Machine-learning estimates, not calculations

ML-DFT-HSE06 predicts that cadmium on the hafnium site adjacent to a vacant hafnium site in monoclinic HfO$_{2}$ in P2$_{1}$/c has a complex binding energy (($\mathrm{Cd_{Hf}}$-$\mathrm{Va_{Hf}}$)$^{×}$ formed from $\mathrm{Cd_{Hf}}^{×}$ + $\mathrm{Va_{Hf}}^{×}$, positive means attraction) of 1.14 eV.
ML-predicted DFT-r2SCAN predicts that interstitial titanium ($\mathrm{Ti_{i}}$) diffusion in 3C-SiC (2+ charge state) has a migration barrier of 2.68 eV.